# Approximate values from a learned model for real and hypothetical materials

* CaSr2As2 [#164]: ML-r2SCAN+rVV10 electron effective mass 0.5 electron masses
* Sr3SnS4 [#139]: ML-r2SCAN+rVV10 electron effective mass 0.22 electron masses
* Li3Ga7Cu2Ag2Se14 [#122]: ML-DFT-r2SCAN electron effective mass 0.15 electron masses
* NbVCu2O6F2 [#2]: ML-DFT-r2SCAN electron effective mass 9 electron masses